Mg₂PdSe₄ (Cmmm, No. 65), (1 1 0) slab | ML-r²SCAN | specific surface energy 0.45 J/m^2